Approximate values from a learned model (not simulated directly):

Compound & Space group & Method & Shear modulus μ [GPa] \\
\hline
orthorhombic Ta$_2$Co$_3$SiMo$_6$ & Pmn2$_1$ & ML-r2SCAN+rVV10 & 119 \\
YLaNi2Li4 & Amm2 & ML-DFT (r2SCAN) & 15 \\
orthorhombic Sr$_2$Cu$_3$O$_5$ & Immm & ML-DFT (r2SCAN) & 62 \\
hexagonal Ni$_5$Si$_3$ & P6$_3$/mcm & ML-DFT (r2SCAN) & 66 \\
Rh7Pt3Si2 & P-3m1 & ML-DFT (r2SCAN) & 88 \\
Na3LiAg4F16 & P21 & ML-DFT (r2SCAN) & 13 \\
W4MoO12 & P1 & ML-r2SCAN+U & 83 \\
tetragonal ZrCuGa$_3$ & I4mm & ML-DFT (r2SCAN) & 51 \\
tetragonal CrNi$_{14}$Ge & P4/mmm & ML-DFT (r2SCAN) & 94 \\
tetragonal Ba$_4$LaAsSe$_4$ & I4/m & ML-r2SCAN+rVV10 & 26 \\
CeU3WO10 & R-3m & ML-DFT (r2SCAN) & 79 \\
Ce3TeO8 & R-3m & ML-DFT (r2SCAN) & 65 \\
orthorhombic Sc$_{42}$Fe$_{14}$Ni$_8$GeIr$_9$ & Immm & ML-DFT (r2SCAN) & 48 \\
triclinic C$_{20}$H$_{14}$N$_6$PdS$_4$ & P-1 & ML-DFT (r2SCAN) & 4.7 \\
orthorhombic CaAlGaFe$_2$Si$_3$ & Cmcm & ML-DFT (r2SCAN) & 88 \\
monoclinic Ca$_2$LaBiO$_6$ & P2$_1$/c & ML-DFT (r2SCAN) & 54 \\
Mg4NiMn3O8 & R-3m & ML-r2SCAN+U & 100 \\
SnMoO2F6 & Amm2 & ML-r2SCAN+U+rVV10 & 23 \\
BaLaSi4Ru6 & R-3 & ML-DFT (r2SCAN) & 55 \\
YGe3N3 & P-31m & ML-DFT (r2SCAN) & 48 \\
monoclinic Be$_2$In$_4$SnSiAs$_8$ & C2 & ML-r2SCAN+rVV10 & 38 \\
monoclinic Y$_5$TiN$_4$ & C2/m & ML-DFT (r2SCAN) & 76 \\
orthorhombic LuCrO$_3$ & Pba2 & ML-r2SCAN+U & 106 \\
NaSrScSi2O7 & P21/m & ML-r2SCAN+rVV10 & 56 \\